A machine-learned model estimated all of the following values to approximate the stated functional; they are not calculations or measurements. Some random noise has been added.

We report the ML-predicted DFT-r2SCAN interfacial segregation energy for one Fe atom in an interstitial position at the interface between amorphous Sc2O3 and Si3Ge (001) (remark: an idealized interface; a learned potential made the glass) as -0.42 eV.
Modelling C on the Si sublattice at the interface between Zr2Si and Si (111) (remark: an idealized interface) with ML-predicted DFT-r2SCAN, one finds that the dopant segregation energy (positive if the dopant prefers the semiconductor interior to every interface site) is -1.22 eV.
The segregation energy (final minus initial energy as the dopant leaves the semiconductor interior for the best interface site) obtained with ML-predicted DFT-r2SCAN for an interstitial Ta atom placed at the YIn3 (relaxed from COD 1539399)-on-Si (110) interface (remark: an idealized interface) is -1.8 eV.
The ML-predicted DFT-r2SCAN prediction for the segregation energy per dopant atom of S on a host lattice site at the interface of NiSi on Ge (110) (remark: an idealized interface) is about -2.7 eV.
ML-predicted DFT-r2SCAN predicts the segregation energy per atom (most stable interface position minus a position inside the semiconductor) for B at an interstitial site at the interface that Si (110) forms with ZrSi (remark: an idealized interface) to be about -2.9 eV.
What does ML-predicted DFT-r2SCAN give for the segregation energy (minimum dopant energy over interface sites minus its energy within the semiconductor) of the N_Si substitutional defect located at the SiGe (001)/amorphous Ca0.8Ge0.2O1.2 boundary (remark: an idealized interface; a learned potential made the glass)? about -1.44 eV.
In the ML-predicted DFT-r2SCAN description of Ga at a site normally held by Si where VRh3 meets Si (111) (remark: an idealized interface), the segregation energy (negative when the best interface site is more stable than a site inside the semiconductor) is -0.8 eV.
We consider substitutional Sb at the interface between La3Se4 (relaxed from COD 1537932) and Ge (001) (remark: an idealized interface), for which the ML-predicted DFT-r2SCAN dopant segregation energy (best interface site relative to the semiconductor interior, negative if the interface is preferred) is about -1.20 eV.
Our ML-predicted DFT-r2SCAN estimate of the dopant segregation energy for one Pt atom in an interstitial position at the buried interface of Sn-covered SiGe (001) (remark: an idealized interface) is -2.0 eV.
With ML-predicted DFT-r2SCAN, the energy of segregation (dopant at the optimal interface site minus dopant in the semiconductor) for the Mg-on-Si substitution in the interfacial region of Cu2As/Si (001) (remark: an idealized interface) is -1.89 eV.
In the ML-predicted DFT-r2SCAN description of Be occupying one Si site at the buried interface of PtGe (MnP type)-covered Si (111) (remark: an idealized interface), the minimum segregation energy (interface minus semiconductor interior, at the most favourable site) is -1.9 eV.
ML-predicted DFT-r2SCAN | Hf at an interstitial site placed at the Cr3Si-on-SiGe (110) interface (remark: an idealized interface) | best-site segregation energy | -3.2 eV
